Estimated by a model fitted to DFT

estimated HSE06 run on monoclinic HfO2 [P21/c], Se substituting for O and a single W atom replacing Hf side by side (remark: shallow levels aren't counted) finished: transition level above valence band (+4/+2) = 1.24 eV
estimated HSE06 run on wurtzite GaN [P63mc], C_Ga-Fe_i complex (remark: shallow levels aren't counted) finished: +1/0 thermodynamic level (from VBM) = 3.12 eV
estimated HSE06 run on C [Fd-3m], S on C's site next to Se on C's site (remark: shallow levels aren't counted) finished: +1/0 level relative to the VBM = 2.83 eV